Surrogate-model predictions for known or invented materials (not calculations)

| formula | space group | method | spin-splitting parameter α of the valence band [eV Å] |
|---|---|---|---|
| Rh2S2IBr | Cm | ML-r2SCAN with spin–orbit coupling | 0.217 |
| Cs2KNaAg4Br8 | P4/mbm | ML-r2SCAN with spin–orbit coupling | 0.000 |
| Bi4Cr2S9 | C2/c | ML-r2SCAN with spin–orbit coupling | 0.000 |
| Y10S19 | P42/n | ML-r2SCAN with spin–orbit coupling | 0.000 |